cubic Ca6SiSe8 [F-43m] was studied in ML-r2SCAN, where its bulk modulus B0 equals 37 GPa.